Rough figures, taken from calculations and perturbed at random

Within approximate HSE06 hybrid DFT, substitutional Al on the Ga site next to substitutional Mn on the Ga site in gallium mononitride is found to have a pairing energy for Fermi energy at the valence band edge (energy cost of separating the pair) of -0.09 eV.

Within approximate HSE06 hybrid DFT, substitutional Y on the Hf site next to an O monovacancy in hafnium zirconate in #7 (ordered mixed crystal) is found to have a pairing energy for (Y_{Hf}–V_{O}) (q = -1) from Y_{Hf} (q = -1) + V_{O} (q = 0) (energy cost of separating the pair) of -0.53 eV.

Within approximate HSE06 hybrid DFT, substitutional Sc on the Hf site next to substitutional Y on the Hf site in o-hafnium(IV) oxide in #29 (remark: the host may rearrange around Sc_Hf–Y_Hf(0)) is found to have a pairing energy for (Sc_{Hf}–Y_{Hf}) (q = 0) from Sc_{Hf} (q = 0) + Y_{Hf} (q = 0) (energy cost of separating the pair) of 0.55 eV.

Ga on Si's site next to Sn on Si's site in alpha-quartz SiO2 in P3221 was studied in approximate HSE06 hybrid DFT, where its pairing energy for neutral pair from neutral constituents (energy cost of separating the pair) equals 0.06 eV.

Within approximate HSE06 hybrid DFT, a substitutional Au atom next to a substitutional Ge atom in elemental silicon is found to have a pairing energy for (Au_{Si}–Ge_{Si}) (q = -1) from Au_{Si} (q = -1) + Ge_{Si} (q = 0) (energy cost of separating the pair) of -0.06 eV.

Mg on C's site next to a vacancy of C in C in Fd-3m was studied in approximate HSE06 hybrid DFT (remark: Mg_C–v_C(-3) may not be converged), where its pairing energy for (Mg_{C}–V_{C}) (q = -3) from Mg_{C} (q = -2) + V_{C} (q = -1) (energy cost of separating the pair) equals 6.16 eV.